Neural-network predictions for known or invented materials (not first-principles results)

Fe/c-BN(001)
functional: ML-r2SCAN with HSE06 band edges
remark: this method failed a lab check
electron barrier: 3.28 eV

trigonal Al3SbTe6 [P-31c, No. 163], (10-12) facet
functional: ML-DFT (r2SCAN)
surface energy: 0.15 J/m2

cubic FeLiPd2 [Fm-3m, No. 225], (331) facet
functional: ML-DFT (r2SCAN)
work function: 3.93 eV

bilayer OsAg2F6
functional: ML-r2SCAN+rVV10
remark: this method failed a lab check
work of separation: 0.342 J/m²

Pt2Ga3/In2AsP(001)
functional: ML-DFT (r2SCAN)
interface energy: 0.75 J/m²

glassy Si21.7Sr14.1Ti2.3O62
functional: an ML model of a learned potential
density: 3.25 g/cm³

P6_3/mmc MoTe2(0001) covered by Fd-3m C(110)
functional: ML-r2SCAN+rVV10 with HSE06 band edges
valence offset (film less substrate): -1.27 eV

melt-quenched amorphous iron-molybdenum-boron (46 at.% Fe, 35 at.% Mo and 19 at.% B)
functional: ML-DFT (r2SCAN)
remark: a learned potential made the glass
density: 8.42 g/cm³

orthorhombic Cl2CsO2P [Pnma, No. 62]
functional: ML-DFT (r2SCAN)
remark: without LO-TO splitting
highest zone-center phonon: 1207 cm-1

monoclinic Cl2H3OSr6Tl [P2_1/c, No. 14]
functional: ML-r2SCAN+rVV10
shear modulus: 19.1 GPa

La4IrHg [F-43m], neutral Ir vacancy, Ir-rich
functional: ML-DFT (r2SCAN)
formation energy: 2.66 eV

tetragonal tin antimonide [I4mm, No. 107], Sb_Sn–Sn_Sb double antisite, charge: 0
functional: ML-DFT (r2SCAN)
energy to exchange two nearby atoms: 0.36 eV